Surrogate-model predictions

crystal  method  remark  interfacial work of separation [J/m²]
NbRh₃(100) on top of Sm₂O₂S(01-11)  ML-r2SCAN+rVV10  this method failed a lab check: work of separation  2.1